Estimates from a network trained on simulations for known or invented materials (not calculations).

- Hf2Au/Si(100) contact: ML-r2SCAN with HSE06 band edges (remark: this method failed a lab check) barrier height ΦBn 0.27 eV
- NbCr2 on InGaAs2(001): ML-r2SCAN with HSE06 band edges (remark: this method failed a lab check) barrier height ΦBn -0.05 eV
- YNi/InAlAs2(110) contact: ML-r2SCAN with HSE06 band edges (remark: this method failed a lab check) barrier height ΦBn 0.32 eV
- Pt5Ga3 on Ga2AsP(001): ML-r2SCAN with HSE06 band edges (remark: this method failed a lab check) barrier height ΦBn 1.16 eV
- PdGa/Ge(100) contact: ML-r2SCAN with HSE06 band edges (remark: this method failed a lab check) barrier height ΦBn 0.63 eV
- MoPt2Si3 on InP(001): ML-r2SCAN with HSE06 band edges (remark: this method failed a lab check) barrier height ΦBn 0.44 eV
- AuZn/SiGe(100) contact: ML-r2SCAN with HSE06 band edges (remark: this method failed a lab check) barrier height ΦBn 0.84 eV
- LaZn5/SiGe(100) contact: ML-r2SCAN with HSE06 band edges (remark: this method failed a lab check) barrier height ΦBn 0.45 eV
- VIr on InAs(001): ML-r2SCAN with HSE06 band edges (remark: this method failed a lab check) barrier height ΦBn -0.32 eV
- IrGa on InP(001): ML-r2SCAN with HSE06 band edges (remark: this method failed a lab check) barrier height ΦBn 0.35 eV
- Mo2B/AlN(000-1) contact: ML-r2SCAN with HSE06 band edges (remark: this method failed a lab check) barrier height ΦBn 2.32 eV
- TiIr/AlN(000-1) contact: ML-r2SCAN with HSE06 band edges (remark: this method failed a lab check) barrier height ΦBn 2.29 eV